# Predictions of a model fitted to DFT for real and hypothetical materials (not simulated directly)

a-Sn₀.₆₂Zn₀.₃Zr₀.₀₈O₁.₇; ML-r2SCAN+rVV10 (remark: a learned potential made the glass); formation energy E_f: -1.87 eV atom⁻¹
a-Hf₀.₆₁Al₀.₂₈Zn₀.₁₁O₁.₇₅; ML-r2SCAN+rVV10 (remark: a learned potential made the glass); formation energy E_f: -3.43 eV atom⁻¹
a-Te₀.₄S₀.₃Sb₀.₂₂Nb₀.₀₈; ML-r2SCAN+rVV10 (remark: a learned potential made the glass); formation energy E_f: -0.16 eV atom⁻¹
amorphous yttrium silicon oxynitride (Y₀.₆₉Si₀.₃₁O₁.₃₅₂N₀.₂₀₂); ML-r2SCAN+rVV10 (remark: a learned potential made the glass); formation energy E_f: -3.34 eV atom⁻¹
a-Sc₀.₆₂Bi₀.₂₈Ti₀.₁O₁.₅₅; ML-r2SCAN+rVV10 (remark: a learned potential made the glass); formation energy E_f: -3.04 eV atom⁻¹
Fe₀.₇₇B₀.₁₇Ni₀.₀₆ metallic glass; ML-DFT (r2SCAN) (remark: a learned potential made the glass); formation energy E_f: 0.04 eV atom⁻¹
amorphous Si84Ni16 oxynitride with 34% N; ML-r2SCAN+rVV10 (remark: a learned potential made the glass); formation energy E_f: -2.11 eV atom⁻¹
amorphous Pt89Zr11 oxynitride with 25% N; ML-r2SCAN+rVV10 (remark: a learned potential made the glass); formation energy E_f: -1.08 eV atom⁻¹
a-Si0.4C0.6:H (15 at.% H, mass density 2.317 g cm⁻³); ML-r2SCAN+rVV10 (remark: a learned potential made the glass); formation energy E_f: 0.25 eV atom⁻¹
amorphous P57Zr24B19; ML-DFT (r2SCAN) (remark: a learned potential made the glass); formation energy E_f: -0.58 eV atom⁻¹
amorphous phosphorus zirconium titanium oxynitride (P₀.₄₁Zr₀.₃₅Ti₀.₂₄O₂.₀₄₄N₀.₁₀₈); ML-r2SCAN+rVV10 (remark: a learned potential made the glass); formation energy E_f: -3.01 eV atom⁻¹
amorphous Ni94Nb3B3; ML-DFT (r2SCAN) (remark: a learned potential made the glass); formation energy E_f: 0.09 eV atom⁻¹